Approximate values from a learned model for materials that may not exist (not simulated directly):

compound & space group & system & theory & remark & (0/-) thermodynamic transition level below the conduction band edge [eV] \\
\hline
CsInSiO$_4$ & R$\bar{3}$, No. 148 & Cs$_{\mathrm{In}}$ & ML-DD-RSH-CAM & further charges may be stable & 3.7 \\